Machine-learning estimates, not calculations

A-lanthana, pair made of a Hf-on-La substitution and a Be-on-La substitution by estimated DFT-HSE06 -> E_bind (positive if bound) for Fermi level at the conduction band minimum 0.04 eV
wurtzite AlN (space group P63mc), Br on N's site next to O on N's site by ML-DFT-HSE06 -> E_bind (positive if bound) for Br_N^{+2} + O_N^{+1} ⇌ (Br_N–O_N)^{+3} -0.89 eV